Approximate values from a learned model for possibly hypothetical materials (not calculations)

With ML-r²SCAN with HSE06 band edges, we obtain for the IrSn–aluminum nitride (000-1) interface (remark: this method failed a lab check) an n-SBH of 3.20 eV.